Estimated by a model fitted to DFT

We ran ML-predicted HSE06 on interstitial Mn diffusion in ZrO2 (P42/nmc) (tetragonal, charge +2) and found that its activation energy for migration is 2.06 eV.

We ran ML-predicted HSE06 on a single Na atom replacing Si with one Hf atom in place of a host Si atom as its nearest neighbour in beta-Si3N4 and found that its binding energy of the +1 complex is 0.61 eV.

We ran ML-estimated HSE06 on an interstitial Mn atom next to an interstitial vanadium atom in cubic CeO<sub>2</sub> (remark: shallow levels aren't counted) and found that its double donor level (2+/1+) above E<sub>v</sub> is 2.75 eV.

We ran ML-predicted r2SCAN on interstitial Fe in charge state +1 in C (diamond-cubic) and found that its long-range migration barrier is 1.23 eV.

We ran ML-HSE06 on Lu on the Hf sublattice in the first coordination shell of the N_O substitutional defect in baddeleyite-type HfO2 and found that its binding energy at E_F = the conduction band's bottom is -0.42 eV.

We ran ML-estimated r2SCAN on the interstitial W atom with charge 0 in Ga2O3 (β-phase) and found that its migration barrier is 1.29 eV.

When Lu on Hf's site next to a vacancy of O in HfZrO4 (Pc) (an ordered alloy) is calculated with estimated HSE06, the binding energy (positive if they attract) (Lu_Hf(-1) + v_O(-2) → Lu_Hf–v_O(-3)) is -0.21 eV.

We ran ML-estimated HSE06 on the interstitial Mo atom [+1] in α-Al2O3 and found that its activation energy for migration is 2.99 eV.

When substitutional B on the Zn site with the H_i defect as its nearest neighbour in InGaZnO4 (P2/m) (an ordered alloy) is calculated with surrogate HSE06, the stabilization energy of the pair in B_Zn(+1) + H_i(+1) → B_Zn–H_i(+2) is 0.19 eV.

We ran ML-predicted r2SCAN on interstitially diffusing Ta in the +1 charge state in GaN (wurtzite) and found that its diffusion barrier is 1.26 eV.

When one La atom in place of a host Ga atom as a nearest neighbour of Cu on the Ga sublattice in ZB GaAs is calculated with ML-predicted HSE06 (remark: shallow levels aren't counted), the distance of the -1/-2 level below the conduction band is 0.8 eV.

We ran ML-estimated r2SCAN on Hf interstitial, q = +1 in In0.5Ga0.5As, with In and Ga in alternate (001) planes (the real alloy is mostly random) and found that its migration barrier is 1.23 eV.